Machine-learning estimates, not calculations

monoclinic HfZrO4 (hafnium zirconium oxide) (Pc, no. 7), nearest-neighbor Ti(Zr)–P(O) pair, an ordered alloy by ML-predicted HSE06 -> Eb ((P(O)–Ti(Zr))^+7 formed from P(O)^+7 + Ti(Zr)^0, > 0 is attractive) 1.39 eV
zircon-type HfSiO4 (I41/amd, no. 141), interstitial Mn diffusion, +3 charge state by estimated r2SCAN -> migration barrier 0.65 eV